Calculated results with some random noise added

At the approximate HSE06 level, interstitial He diffusion in GaAs [F-43m] (zinc-blende, charge 0) shows a migration barrier (in all three dimensions) of 0.36 eV.
At the approximate r2SCAN level, La(i) in the +3 charge state in CdTe [F-43m] (zinc-blende) (remark: The lowest form's or the saddle's largest moves, in the smaller cell and then in HSE06, add up to over 0.8 Å, so HSE06's value is less sure) shows a diffusion barrier (in all three dimensions) of 1.37 eV.
According to approximate HSE06, interstitially diffusing Mo carrying total charge +3 in zinc-blende ZnS (unpaired electrons: 3) has an energy barrier for diffusion (excluding formation) (in all three dimensions) of 1.65 eV.
According to approximate HSE06, Co on interstitial sites [+1] in BN [P63/mmc] (hexagonal, unpaired electrons: 2) has a migration barrier (within the (0 0 1) plane) of 1.18 eV.
According to approximate r2SCAN, vacancy-mediated F diffusion in Al2O3 [R-3c] (corundum, on O's site, paired with a vacancy of O, charge +3) (remark: The guest and the vacancy have formal charges of one sign, so they may repel, and be kept together only by the definition) has a migration barrier (in all three dimensions) of 1.49 eV.
According to approximate r2SCAN, Na atom at an interstitial site in the +1 charge state in InGaZnO4 (ordered crystalline) has a migration barrier (along [0 1 0]) of 0.8 eV.
At the approximate r2SCAN level, the -1 state of mobile interstitial Br in SrTiO3 [I4/mcm] (tetragonal) (remark: r2SCAN's barrier changed by +0.34 eV from the smaller supercell to the larger, so it may not be converged in the cell's size) shows a kinetic barrier to long-range diffusion (in all three dimensions) of 1.38 eV.
According to approximate r2SCAN, the interstitial Ga atom with charge +1 in InP (zinc-blende) has a migration energy (in all three dimensions) of 0.86 eV.
According to approximate r2SCAN, Si_int carrying total charge 0 in BeO [P63mc] (wurtzite) (remark: The test that the top is a first-order saddle didn't settle) has a kinetic barrier to long-range diffusion (within the (0 0 1) plane) of 0.58 eV.
According to approximate r2SCAN, Ge interstitial with charge +4 in Y2O3 [Ia-3] (bixbyite) has an activation energy for migration (in all three dimensions) of 1.62 eV.
At the approximate r2SCAN level, Sn substituting Al and migrating via a Al vacancy [-2] in AlN (wurtzite) shows a kinetic barrier to long-range diffusion (within the (0 0 1) plane) of 2.82 eV.
According to approximate HSE06, antimony migration by the interstitial mechanism in WS2 [P63/mmc] (bulk 2H, charge 0, unpaired electrons: 1) (remark: r2SCAN's barrier changed by -0.34 eV from the smaller supercell to the larger, so it may not be converged in the cell's size) has a migration barrier (within the (0 0 1) plane) of 0.68 eV.
According to approximate HSE06, interstitial Hf diffusion in GaN [P63mc] (wurtzite, charge +2) (remark: In r2SCAN a form with the displaced host atom further from the guest, or the host further rearranged, lies up to 0.1 eV below the lowest compact form) has a rate-limiting migration barrier (within the (0 0 1) plane) of 1.39 eV.
According to approximate HSE06, interstitially diffusing Pt [+2] in YOF (rhombohedral) (remark: In r2SCAN the search met a form with two or more host atoms on other elements' sites, 2.5 eV under the path's top; The r2SCAN search in 96 sites also met a path whose top is at only about 2.0 eV) has a migration barrier (within the (0 0 1) plane) of 3.17 eV.
According to approximate r2SCAN, the +1 state of interstitial B atoms in ZnSe (zinc-blende) has a migration enthalpy (in all three dimensions) of 0.85 eV.
According to approximate r2SCAN, Se(As) diffusing via V(As), q = 0 in BAs [F-43m] (zinc-blende) (remark: In r2SCAN the search met a form with two or more host atoms on other elements' sites, 4.9 eV under the path's top; The r2SCAN search in 64 sites also met a path whose top is at only about 6.1 eV; The program warned of unstable_filling at the lowest form or on the highest hop, so an electronic state may not be the lowest; At the highest saddle the closed shell isn't the lowest electronic state) has a migration barrier (in all three dimensions) of 6.06 eV.